Machine-learned estimates follow: all values approximate what the named method would give, and none is a calculation or measurement. Some random noise has been added.

Evaluating the best-site segregation energy for Au at an interstitial site at the ZrGe2/SiGe(110) interface (remark: an idealized interface) with ML-estimated r2SCAN gives -2.7 eV.
With exchange and correlation described by ML-estimated HSE06, the pairwise binding energy for an extra W atom between lattice sites adjacent to substitutional Ta on the Si site in ZrSiO4 (I41/amd) (remark: all defects neutral) is 0.5 eV.
Applied to the first-neighbour pair formed by Ta on the Cd sublattice and a vacancy on the Te sublattice in zinc-blende CdTe, ML-estimated HSE06 gives the neutral-pair binding energy as 0.4 eV.
ML-estimated HSE06 predicts the pairing energy (isolated neutral defects minus neutral pair, positive if bound) for In at a site normally held by Ce next to a vacant O site in fluorite CeO2 to be about 0.7 eV.
For Sr occupying one Si site paired with the Pt_Si substitutional defect at nearest-neighbour distance in SiGe (F-43m) (remark: all defects neutral), the ML-estimated HSE06 defect-defect binding energy is about 0.7 eV.
In the case of the Cu_i defect at an interface site in the ZrSi2 (C49)/Ge(111) stack (remark: an idealized interface), the segregation energy (dopant energy at the best interface site minus that inside the semiconductor) from ML-estimated r2SCAN is about -1.5 eV.
The value we adopt for the ML-estimated r2SCAN interface segregation energy of substitutional Se on the Si site at the interface of Si(001) with an overlayer of LaGe (remark: an idealized interface) is about -3.5 eV.
Density functional theory with ML-estimated r2SCAN puts the relaxed interfacial work of separation for Fe(110) on Ni2Si(210) (Co2Si structure) with 8.1e14 atoms/cm² of S between them (remark: not checked against measurements) at 0.8 J/m2.
When an extra Zn atom between lattice sites at the interface that Ge(001) forms with Ag (remark: an idealized interface) is treated with ML-estimated r2SCAN, the solute segregation energy (energy with the dopant at its preferred interface site less that with it in the semiconductor) is -1.86 eV.
For the Cu(001)/YOF(0001) (rhombohedral oxyfluoride structure) interface with 6.7 atoms/nm² of H (remark: not checked against measurements), the relaxed work of separation (impurity left on the energetically preferred surface) expected from ML-estimated r2SCAN is 0.3 J/m2.
The relaxed adhesion energy (work per area to split the interface, minimized over which surface keeps the impurity) obtained with ML-estimated r2SCAN for the Ir(111)-on-rhombohedral MoB2-type MoB2(01-12) interface carrying 10.4 Cl atoms per square nanometre (remark: not checked against measurements) is 0.4 J/m².
The ML-estimated HSE06 prediction for the defect-pair binding energy (all species neutral, positive for attraction) of a defect pair in GaAs with one Au atom in an interstitial position next to one Cd atom in place of a host Ga atom is 1.04 eV.
The dopant segregation energy that ML-estimated r2SCAN assigns to the B-on-Si substitution at the Mo/Si(111) interface (remark: an idealized interface) is -0.6 eV.
Method: ML-estimated HSE06; property: pairing energy (isolated neutral defects minus neutral pair, positive if bound); structure: the 1NN complex of an extra Hf atom between lattice sites with Re at a site normally held by Si in silicon; value: about 1.5 eV.
The ML-estimated r2SCAN bulk-to-interface transfer energy (dopant energy at the best interface site minus that in the semiconductor) for an interface between Nb3Au and SiGe(001) containing one Ta atom in an interstitial position (remark: an idealized interface) is about -2.5 eV.
We report the ML-estimated HSE06 pairwise binding energy for a single As vacancy with Ni at a site normally held by In as its nearest neighbour in InGaAs2 (P-4m2) (remark: all defects neutral) as about 0.21 eV.
This section concerns a defect pair in rutile GeO2 with interstitial Cr next to the Na interstitial (remark: all defects neutral), whose defect-pair binding energy in ML-estimated HSE06 is 1.2 eV.
The ML-estimated HSE06 result for the neutral binding energy (referenced to the two isolated neutral defects, positive if pairing is favoured) of GaP (F-43m) containing Ru on the Ga sublattice and S at an interstitial site as nearest neighbours is about 1.1 eV.
